Calculated results with some random noise added

Si, migration of the Sn_Si–V_Si pair, q=-1, unpaired electrons: 1 | approximate hybrid DFT (HSE06) | migration barrier in all three dimensions 1.36 eV
4H-CSi, C-on-Si antisite defect paired with a vanadium-on-Si substitution | approximate hybrid DFT (HSE06) | association energy (energy cost of separating the pair) for C_Si× + vanadium_Si′ ⇌ (C_Si–vanadium_Si)′ 0.05 eV
HfO2 [Pca21], F on O's site next to a vacancy of O | approximate hybrid DFT (HSE06) | trap level Et − Ev (−/3−) 5.2 eV
corundum (Al2O3), Cl-on-O substitution paired with a N-on-O substitution | approximate hybrid DFT (HSE06) | trap level Et − Ev (+/0) 2.42 eV
α-quartz O2Si [#154], B-on-Si substitution paired with a P-on-Si substitution | approximate hybrid DFT (HSE06) | trap depth Ec − Et (+/0) 6.77 eV